Surrogate-model predictions

When the Ir3Si (001)/Sr2ZnN2 (001) interface is calculated with surrogate r2SCAN+rVV10 (remark: this method failed a lab check: work of separation), the ideal work of separation is 2.3 J/m^2.
When the NaI (100)/Ba2PbO4 (110) interface is calculated with surrogate r2SCAN+rVV10, the ideal work of separation is 0.5 J/m^2.
We ran surrogate r2SCAN+rVV10 on the Nb5B6 (010)/ZrS (001) interface and found that its ideal work of separation is 2.55 J/m^2.
When the OsP2 (101)/Li2S (110) interface is calculated with surrogate r2SCAN+rVV10, the ideal work of separation is 0.87 J/m^2.
When the Nb3S4 (10-10)/NbRh3 (110) interface is calculated with surrogate r2SCAN+rVV10, the ideal work of separation is 2.47 J/m^2.
When P42/mnm IrO2(100) on C2/m TaTe2(20-1) is calculated with surrogate r2SCAN+rVV10, the ideal work of separation is 0.49 J/m^2.
We ran surrogate r2SCAN+rVV10 on the LaH2 (110)/LaGaO3 (001) interface (remark: this method failed a lab check: work of separation) and found that its ideal work of separation is 1.4 J/m^2.
We ran surrogate r2SCAN+rVV10 on the Pt3Si (11-1)/ZrB2 (10-11) interface and found that its ideal work of separation is 3.7 J/m^2.
When the Nb5B6 (010)/Rh2P (110) interface is calculated with surrogate r2SCAN+rVV10, the ideal work of separation is 4.24 J/m^2.
We ran surrogate r2SCAN+rVV10 on the LaCuO3 (10-14)/YPt2 (110) interface and found that its ideal work of separation is 3.5 J/m^2.
We ran surrogate r2SCAN+rVV10 on the Sb (01-15)/PdAs2 (111) interface and found that its ideal work of separation is 1.18 J/m^2.
When the Ti3AlC (111)/CaNb2O4 (010) interface is calculated with surrogate r2SCAN+rVV10 (remark: this method failed a lab check: work of separation), the ideal work of separation is 1.62 J/m^2.
We ran surrogate r2SCAN+rVV10 on Pnma Ru2Si(010) on R-3c LaCuO3(10-14) and found that its ideal work of separation is 3.27 J/m^2.
When the Nb3Te4 (10-10)/NaCl (100) interface is calculated with surrogate r2SCAN+rVV10 (remark: this method failed a lab check: work of separation), the ideal work of separation is 0.42 J/m^2.
We ran surrogate r2SCAN+rVV10 on Fm-3m Ag(111) on P-43m Cu3NbS4(100) (remark: this method failed a lab check: work of separation) and found that its ideal work of separation is 0.9 J/m^2.
We ran surrogate r2SCAN+rVV10 on the AgGaSe2 (101)/Th2N2Te (103) interface and found that its ideal work of separation is 0.65 J/m^2.
When the TiC (100)/MgSiAs2 (001) interface is calculated with surrogate r2SCAN+rVV10 (remark: this method failed a lab check: work of separation), the ideal work of separation is 1.31 J/m^2.
We ran surrogate r2SCAN+rVV10 on the FePt (100)/AlGaN2 (010) [wurtzite (10-10)] interface (remark: this method failed a lab check: work of separation) and found that its ideal work of separation is 2.15 J/m^2.
When a Pt (111)/N-terminated Ta2N (11−21) stack is calculated with surrogate r2SCAN+rVV10 (remark: this method has passed no lab check, and failed one on pairs that react), the ideal work of separation is 3.11 J/m^2.
When the Pd2B (010)/Co2MnSi (110) interface is calculated with surrogate r2SCAN+rVV10, the ideal work of separation is 3.17 J/m^2.
When the Ta (110)/Sr (0001) interface is calculated with surrogate r2SCAN+rVV10, the ideal work of separation is 1.94 J/m^2.
When an Os (0001)/RhSi (110) stack is calculated with surrogate r2SCAN+rVV10 (remark: this method has passed no lab check, and failed one on pairs that react), the ideal work of separation is 3.89 J/m^2.
We ran surrogate r2SCAN+rVV10 on Pm-3m NiAl(111) on P-3m1 Nd2O2S(0001) (remark: this method failed a lab check: work of separation) and found that its ideal work of separation is 2.23 J/m^2.
We ran surrogate r2SCAN+rVV10 on the Li (110)/LiOH (001) interface (remark: this method failed a lab check: work of separation) and found that its ideal work of separation is 0.39 J/m^2.
We ran surrogate r2SCAN+rVV10 on Fm-3m Al(110) on Cmcm AgCuS(001) (remark: this method failed a lab check: work of separation) and found that its ideal work of separation is 1.94 J/m^2.
We ran surrogate r2SCAN+rVV10 on P-6m2 MoC(11-20) on I41/amd YSi2(103) and found that its ideal work of separation is 3.03 J/m^2.
We ran surrogate r2SCAN+rVV10 on I41md NbP(001) on Fm-3m Ni(111) and found that its ideal work of separation is 4.56 J/m^2.
When the BeS (110)/rhombohedral BaTiO3 (11-20) interface is calculated with surrogate r2SCAN+rVV10, the ideal work of separation is 1.21 J/m^2.
We ran surrogate r2SCAN+rVV10 on the TaN (10-10) (P-6m2)/Sr2TiO4 (001) interface (remark: this method failed a lab check: work of separation) and found that its ideal work of separation is 0.65 J/m^2.
We ran surrogate r2SCAN+rVV10 on the La2TiO5 (001)/cubic ZnS (110) interface and found that its ideal work of separation is 1.28 J/m^2.
When Pmmn CuTe(001) on P63/mmc Ta3AlC2(0001) is calculated with surrogate r2SCAN+rVV10, the ideal work of separation is 1.72 J/m^2.
When the ScRh3 (111)/Cr (100) interface is calculated with surrogate r2SCAN+rVV10, the ideal work of separation is 3.86 J/m^2.